# ML estimates for real and hypothetical materials (not first-principles results)

Within ML-r2SCAN+rVV10, TlK2BSe3 (P21/m) is found to have an estimated band gap of 2.1 eV.